the K2Fe4O7(10-10) surface [P-31m] was studied in ML-r2SCAN+rVV10, where its ionization potential (IP) equals 3.99 eV. Nb2RuIr5 [Pbam] was studied in ML-r²SCAN, where its estimated bandgap equals 0.00 eV. Within ML-r2SCAN with hybrid band edges, the Hf0.9Mg0.1O1.9–GaSb interface (remark: a learned potential made the glass; this method failed a lab check) is found to have an electron barrier from GaSb into Hf0.9Mg0.1O1.9 of 2.37 eV. Within an ML model of the study of adsorption in HSE06+D4 (starting from r2SCAN's structures), the (114) surface of TaNi5Gd2 [P4/nmm] is found to have a HSE06+D4 adsorption energy of hydrogen of -1.08 eV. the LaAgBr2Cl2(100) surface [Cmmm] was studied in ML-r²SCAN, where its ionization potential (IP) equals 6.70 eV. the Ta6NbTe9Se8(20-1) surface [C2/m] was studied in ML-r2SCAN+D4, where its E_surf equals 0.13 J/m^2. the LiAg6As2O12(310) surface [Pm-3n] was studied in ML-r²SCAN, where its ΔE_O* (r2SCAN) equals 2.92 eV. Within ML-r²SCAN, N solute in Ni at 600 K is found to have a Gibbs free energy of grain boundary segregation of -0.85 eV. Ni2In2S5 [P-3m1] was studied in ML-r2SCAN+rVV10, where its hole effective mass m_h* equals 1.96 m_e. Ca8Sc7InAs16 [P312] was studied in ML-r²SCAN, where its shear modulus G equals 37.0 GPa. Gd2Th2O7 [Fd-3m] was studied in ML-r2SCANh, where its electronic dielectric constant equals 4.11. Within ML-r²SCAN, a single silver impurity atom in tin [P63/mmc] is found to have a solution energy relative to the elemental solute of 0.77 eV. Within ML-r2SCAN+rVV10, NiAl(110) on top of NiGe(011) (remark: this method failed a lab check) is found to have an ideal work of separation of 2.36 J/m^2. Within ML-r2SCAN+rVV10, the SbS2(10-10) surface [P3221] (from the bulk band edges) is found to have an ionization potential (IP) of 5.36 eV. K2Ca5In2As6 [P21/c] was studied in ML-r2SCAN+rVV10, where its formation energy from the elements equals -1.05 eV per atom. Within ML-r²SCAN, HfRuIrSn [F-43m] is found to have a shear modulus G of 71 GPa. the interface of Ge with GaAs1−xSbx (x = 0.6875) on GaAs(001) was studied in ML-HSE06 with spin–orbit coupling (remark: this method failed a lab check), where its electron barrier from Ge into GaAs0.3125Sb0.6875 equals 0.14 eV. KBr(100) on RbF(100) was studied in ML-r2SCAN+rVV10 with HSE06 band edges, where its hole barrier from KBr into RbF equals 1.71 eV. Within ML-r²SCAN, the Pd5AuP2(011) surface [Immm] is found to have a vacuum work function of 4.82 eV. Within an ML model of a learned potential, a-Si15.2Ti12.4Sc6.9O65.5 is found to have a mass density ρ_m of 3.10 g/cm^3. Within ML-HSE, the zircon-type neodymium vanadate(101) surface (from the bulk band edges) (remark: 4f levels left out) is found to have an ionization potential (IP) of 6.46 eV. Au(111) on an Ag2BaS2(0001) substrate was studied in ML-r2SCAN+rVV10 (remark: this method failed a lab check), where its ideal work of separation equals 1.15 J/m^2. Within ML-r2SCAN with HSE06 band edges, a Ga-on-Al substitution in copper aluminum diselenide [I-42d] (in the growth that favours it most) (remark: further charges may be stable) is found to have a midgap formation energy of -0.02 eV. Within ML-r2SCAN+U, the Zn2Cu12Ru8O31(001) surface [P1] (from the bulk band edges) is found to have an ionization potential (IP) of 5.39 eV.